Estimated by a model fitted to DFT

ML-r²SCAN+rVV10 gives cubic PbSe(110) covered by orthorhombic InI(010) a work of separation W_sep of 0.44 J m⁻². ML-r²SCAN+rVV10 predicts that AgMg(110) on TiO2(101) (anatase structure) (remark: this method failed a lab check: a work of adhesion's change between two substrates) has a work of separation W_sep of 0.98 J m⁻². ML-r²SCAN+rVV10 predicts that I4/mcm Cr5B3(101) on Pm-3m VRh3(110) has a work of separation W_sep of 5.42 J m⁻². ML-r²SCAN+rVV10 gives the ReB2(10−10)/TiN(001) interface (remark: this method has passed no lab check, and failed one on pairs that react) a work of separation W_sep of 2.49 J m⁻². ML-r²SCAN+rVV10 gives rhombohedral KLaS2(0001) covered by cubic LiZn(111) (remark: this method failed a lab check: work of separation) a work of separation W_sep of 0.76 J m⁻². ML-r²SCAN+rVV10 gives cubic PbS(100) covered by tetragonal TaP(001) (remark: this method failed a lab check: work of separation) a work of separation W_sep of 3.07 J m⁻². ML-r²SCAN+rVV10 predicts that cubic LuMg(111) covered by cubic CoSi(100) has a work of separation W_sep of 3.05 J m⁻². ML-r²SCAN+rVV10 predicts that tetragonal CuInS2(101) covered by trigonal BeF2(10-10) has a work of separation W_sep of 0.89 J m⁻². ML-r²SCAN+rVV10 predicts that CrB-type NiB(010) covered by FeB-type TiB(101) has a work of separation W_sep of 4.15 J m⁻². ML-r²SCAN+rVV10 gives trigonal Ag2BaS2(10-11) covered by B1 ThSe(100) (remark: this method failed a lab check: work of separation) a work of separation W_sep of 0.86 J m⁻². ML-r²SCAN+rVV10 predicts that F-43m YPtSb(100) on Fm-3m ScN(100) has a work of separation W_sep of 1.24 J m⁻². ML-r²SCAN+rVV10 gives P4/mcc TaTe4(100) on Fm-3m PbTe(110) (remark: this method failed a lab check: work of separation) a work of separation W_sep of 0.45 J m⁻². ML-r²SCAN+rVV10 gives monoclinic Cu2GeS3(010) covered by hexagonal MoC(11-20) (remark: this method failed a lab check: work of separation) a work of separation W_sep of 2.69 J m⁻². ML-r²SCAN+rVV10 gives tetragonal Mo5Ge3(110) covered by tetragonal Cr5B3(112) a work of separation W_sep of 4.75 J m⁻². ML-r²SCAN+rVV10 gives monoclinic As2Te3(100) covered by MAX-phase V2GaC(0001) (remark: this method failed a lab check: work of separation) a work of separation W_sep of 2.89 J m⁻². ML-r²SCAN+rVV10 predicts that Pm-3m Pd3Sn(110) on I41/amd YSi2(103) has a work of separation W_sep of 3.17 J m⁻². ML-r²SCAN+rVV10 gives the Ti-terminated Ti2SnC(0001)/Ti(0001) interface (remark: this method has passed no lab check, and failed one on pairs that react) a work of separation W_sep of 4.39 J m⁻². ML-r²SCAN+rVV10 predicts that P63/mmc Ti2GaN(0001) on I4/mmm Ca4P2O(101) (remark: this method failed a lab check: work of separation) has a work of separation W_sep of 1.93 J m⁻². ML-r²SCAN+rVV10 predicts that cubic BP(100) covered by orthorhombic AuSn4(010) (remark: this method failed a lab check: work of separation) has a work of separation W_sep of 1.89 J m⁻². ML-r²SCAN+rVV10 gives tetragonal AgGaS2(101) covered by orthorhombic LaRh(010) (remark: this method failed a lab check: work of separation) a work of separation W_sep of 2.01 J m⁻². ML-r²SCAN+rVV10 predicts that Rh(001) on CaO(110) (rock salt structure) (remark: this method failed a lab check: a work of adhesion's change between two substrates) has a work of separation W_sep of 1.77 J m⁻². ML-r²SCAN+rVV10 gives cubic GeTe(111) covered by CsCl-type TiRe(100) (remark: this method failed a lab check: work of separation) a work of separation W_sep of 3.09 J m⁻². ML-r²SCAN+rVV10 gives Fm-3m Ac(111) on Pnma NiSi(001) a work of separation W_sep of 2.79 J m⁻². ML-r²SCAN+rVV10 predicts that P6/mmm VB2(10-11) on Fm-3m NaF(100) (remark: this method failed a lab check: work of separation) has a work of separation W_sep of 0.36 J m⁻². ML-r²SCAN+rVV10 gives t-ZrO2(001) covered by orthorhombic perovskite BaTiO3(100) a work of separation W_sep of 1.72 J m⁻². ML-r²SCAN+rVV10 gives trigonal Ti3O(0001) covered by cubic TbHg(111) a work of separation W_sep of 3.19 J m⁻². ML-r²SCAN+rVV10 gives rhombohedral Bi2Te2Se(0001) covered by δ-TaNi3(100) (remark: this method failed a lab check: work of separation) a work of separation W_sep of 1.39 J m⁻². ML-r²SCAN+rVV10 predicts that cubic perovskite RbGeI3(100) covered by cubic Co2MnGa(100) (remark: this method failed a lab check: work of separation) has a work of separation W_sep of 1.57 J m⁻². ML-r²SCAN+rVV10 gives tetragonal PrOBr(001) covered by cubic HfC(100) (remark: this method failed a lab check: work of separation) a work of separation W_sep of 0.34 J m⁻². ML-r²SCAN+rVV10 gives cubic ScPd3(100) covered by tetragonal Hf3Ge2(110) a work of separation W_sep of 3.95 J m⁻². ML-r²SCAN+rVV10 predicts that vacancy-ordered double perovskite Cs2ZrCl6(110) covered by cubic Li2Se(111) has a work of separation W_sep of 0.18 J m⁻². ML-r²SCAN+rVV10 gives orthorhombic NiSi(001) covered by cubic Sc3InN(100) a work of separation W_sep of 2.91 J m⁻².